Machine-learning estimates for possibly hypothetical materials (not simulated directly).

ML-DFT-r2SCAN run on CdBeS2 (No. 26), T = 300 K finished: frequency below which phonons contribute 50% of κ_L = 44.9 cm^-1
ML-r²SCAN+U run on SrCoPoO5 (C2/c), at 300 K finished: frequency below which phonons contribute 50% of κ_L = 48.9 cm^-1
ML-DFT-r2SCAN run on Ba3N2 (No. 2), T = 300 K finished: frequency below which phonons contribute 50% of κ_L = 34.9 cm^-1
ML-r²SCAN+rVV10 run on Mn5Bi5S6N4Cl5 (No. 1), T = 300 K finished: frequency below which phonons contribute 50% of κ_L = 29.4 cm^-1
ML-DFT-r2SCAN run on Er2O2Te (P-3m1), at 300 K finished: frequency below which phonons contribute 50% of κ_L = 72.2 cm^-1
ML-DFT-r2SCAN run on Rb2Li3Y5O10 (No. 6), T = 300 K finished: frequency below which phonons contribute 50% of κ_L = 63.1 cm^-1
ML-r²SCAN+U run on MgZnCoF6 (No. 163), T = 300 K finished: frequency below which phonons contribute 50% of κ_L = 71.1 cm^-1
ML-DFT-r2SCAN run on double perovskite Ca2ZnTeO6, T = 300 K finished: frequency below which phonons contribute 50% of κ_L = 70.9 cm^-1